ML-DFT-r2SCAN predicts that IrMg3Pd2 (space group Pmc21) has an imaginary dielectric function ε2 (interband only) at 1.25 eV of 31.2.

ML-DFT-r2SCAN predicts that YCoBC (space group P4/nmm) has an imaginary dielectric function ε2 (interband only) at 1.25 eV of 23.8.

ML-DFT-r2SCAN predicts that Ti12Ag3Ge3W3O5 (space group P4/nmm) has an imaginary dielectric function ε2 (interband only) at 1.25 eV of 30.5.

ML-DFT-r2SCAN gives Ra3Bi2O7 (space group I4/mmm) an imaginary dielectric function ε2 (interband only) at 1.25 eV of 0.94.

ML-DFT-r2SCAN gives Ba3Pt2Si2N3 (space group I4/mmm) an imaginary dielectric function ε2 (interband only) at 1.25 eV of 4.57.

ML-DFT-r2SCAN predicts that SrLa2Au2 (space group I4/mmm) has an imaginary dielectric function ε2 (interband only) at 1.25 eV of 23.9.

ML-DFT-r2SCAN gives Ca6GeSb4Pt10Au (space group C2/c) an imaginary dielectric function ε2 (interband only) at 1.25 eV of 26.1.

ML-DFT-r2SCAN gives Ru3Sb (space group P63/mmc) an imaginary dielectric function ε2 (interband only) at 1.25 eV of 44.0.

ML-DFT-r2SCAN predicts that HfTi2C3 (space group P-3m1) has an imaginary dielectric function ε2 (interband only) at 1.25 eV of 21.2.

ML-DFT-r2SCAN predicts that Pt9CuSn2 (space group P4/mmm) has an imaginary dielectric function ε2 (interband only) at 1.25 eV of 36.8.

ML-DFT-r2SCAN predicts that TiAu2Ga (space group Fm-3m) has an imaginary dielectric function ε2 (interband only) at 1.25 eV of 25.8.

ML-DFT-r2SCAN gives Sr8La4Ni2Ir6Rh (space group Pnnm) an imaginary dielectric function ε2 (interband only) at 1.25 eV of 21.5.

ML-DFT-r2SCAN predicts that ZrNbMn2B8 (space group P2/m) has an imaginary dielectric function ε2 (interband only) at 1.25 eV of 31.2.

ML-DFT-r2SCAN predicts that BaYMg3Zr3Au10 (space group Pmmm) has an imaginary dielectric function ε2 (interband only) at 1.25 eV of 22.9.

ML-DFT-r2SCAN gives Zr2Ni4SrAl (space group Imm2) an imaginary dielectric function ε2 (interband only) at 1.25 eV of 25.6.

ML-DFT-r2SCAN predicts that Y3Ta2Cr3Si3Mo2 (space group P4/mmm) has an imaginary dielectric function ε2 (interband only) at 1.25 eV of 27.1.

ML-DFT-r2SCAN gives HfNiIrCu (space group F-43m) an imaginary dielectric function ε2 (interband only) at 1.25 eV of 35.6.

ML-DFT-r2SCAN predicts that Ti2Fe2Sn (space group P42/mnm) has an imaginary dielectric function ε2 (interband only) at 1.25 eV of 33.3.

ML-DFT-r2SCAN gives LaIrCuTi2 (space group R-3m) an imaginary dielectric function ε2 (interband only) at 1.25 eV of 30.2.

ML-DFT-r2SCAN gives Y3Co2Si2Ni9 (space group Amm2) an imaginary dielectric function ε2 (interband only) at 1.25 eV of 38.4.

ML-DFT-r2SCAN predicts that ordered Hf0.25Zr0.75Rh3 (space group P4/mmm) has an imaginary dielectric function ε2 (interband only) at 1.25 eV of 50.5.

ML-r2SCAN+rVV10 predicts that Cs2Y14Ga2Sb2S11 (space group R-3m) has an imaginary dielectric function ε2 (interband only) at 1.25 eV of 10.1.

ML-r2SCAN+rVV10 gives NaBi2 (space group P6/mmm) an imaginary dielectric function ε2 (interband only) at 1.25 eV of 12.5.

ML-DFT-r2SCAN predicts that IrRh4Cu4 (space group R-3m) has an imaginary dielectric function ε2 (interband only) at 1.25 eV of 48.9.

ML-DFT-r2SCAN gives Mo3Ru (space group Cmcm) an imaginary dielectric function ε2 (interband only) at 1.25 eV of 50.6.

ML-DFT-r2SCAN gives Ba7Ca16ScNi2Pt14 (space group Cmmm) an imaginary dielectric function ε2 (interband only) at 1.25 eV of 25.3.

ML-DFT-r2SCAN predicts that Hf3NiPd2Sn3 (space group Imm2) has an imaginary dielectric function ε2 (interband only) at 1.25 eV of 14.7.

ML-DFT-r2SCAN gives YRh2Bi3 (space group Pmc21) an imaginary dielectric function ε2 (interband only) at 1.25 eV of 29.6.

ML-DFT-r2SCAN gives Sr2PtAl4Ge2 (space group I4/mmm) an imaginary dielectric function ε2 (interband only) at 1.25 eV of 9.2.

ML-DFT-r2SCAN gives Ni2Mn4AgGe3 (space group P-4m2) an imaginary dielectric function ε2 (interband only) at 1.25 eV of 26.1.

ML-DFT-r2SCAN gives Sc6Ni5Sb10Au12 (space group I4/mmm) an imaginary dielectric function ε2 (interband only) at 1.25 eV of 27.6.

ML-DFT-r2SCAN predicts that SrIr3Sn (space group I4mm) has an imaginary dielectric function ε2 (interband only) at 1.25 eV of 31.6.